{"formula": "Y₆HoFeGePt₃", "sg": "Pnma", "xc": "ML-r²SCAN", "remark": "4f levels left out", "predicted band gap [eV]": 0.0}
{"formula": "ZnSiV₂O₈", "sg": "C2/m", "case": "(001) surface, from the bulk band edges", "xc": "ML-r²SCAN", "IP [eV]": 7.2}
{"formula": "TmAsSe₃", "sg": "R3̄", "xc": "ML-r²SCAN+rVV10", "E_f [eV per atom]": -1.0}
{"formula": "film of trigonal Ag₂F(011̄1) on hexagonal Pt₂B(0001)", "xc": "ML-r²SCAN+rVV10", "remark": "this method failed a lab check", "work of separation per unit area [J/m²]": 2.1}
{"formula": "WNbSrO₆", "sg": "Amm2", "xc": "ML-r²SCAN", "shear modulus G [GPa]": 69}
{"formula": "crystalline Ta₃Cd/a-ZrO₂ interface", "xc": "ML-r²SCAN", "remark": "a learned potential made the glass", "rigid work of separation [J/m²]": 3.2}
{"formula": "SrY2ZnS5", "sg": "I4/mcm", "case": "(112) surface", "xc": "ML-r²SCAN", "surface energy γ [J/m²]": 0.6}
{"formula": "V₂As contact to H-terminated diamond(110)", "xc": "ML-r²SCAN", "γ_int [J/m²]": 0.7}
{"formula": "MgYLiBN₃", "sg": "P3m1", "xc": "ML-r²SCAN", "predicted band gap [eV]": 2.6}
{"formula": "amorphous Mo37Sn34La29 oxynitride with 23% N", "xc": "ML-r²SCAN+rVV10", "remark": "a learned potential made the glass", "energy of formation ΔEf [eV per atom]": -2.3}
{"formula": "Rb2CeNpS4", "sg": "P2/m", "xc": "ML-HSE06", "predicted band gap [eV]": 2.1}
{"formula": "LaSn/a-HfSiO₄ interface", "xc": "ML-r²SCAN", "remark": "a learned potential made the glass; this method failed a lab check", "effective work function of the metal on the dielectric [eV]": 3.7}
{"formula": "C₁₀H₆Br₄Cl₂SnN₂", "sg": "P4̄b2", "xc": "ML-r²SCAN+rVV10", "electron band mass [m_0]": 3}
{"formula": "Ba₀.₅Pb₀.₅Hf₀.₂₅Sn₀.₇₅O₃/SrHf₀.₂₅Sn₀.₇₅O₃ heterostructure on a (001) K₀.₅Ag₀.₅Ta₀.₇₅Sb₀.₂₅O₃ substrate", "xc": "an ML model of a dielectric-dependent hybrid + SOC", "remark": "this method failed a lab check", "ΔEv (Ba₀.₅Pb₀.₅Hf₀.₂₅Sn₀.₇₅O₃ relative to SrHf₀.₂₅Sn₀.₇₅O₃) [eV]": 0.8}
{"formula": "I41/amd Mo2N(001) on I-42d ZnSnP2(101)", "xc": "ML-r²SCAN+rVV10 with HSE06 band edges", "remark": "this method failed a lab check", "n-type SBH [eV]": 1.1}
{"formula": "Co₀.₇₁Hf₀.₂₄Zr₀.₀₅ metallic glass", "xc": "ML-r²SCAN", "remark": "a learned potential made the glass; the modulus is about 15% above a fully relaxed glass's", "modulus of elasticity [GPa]": 134}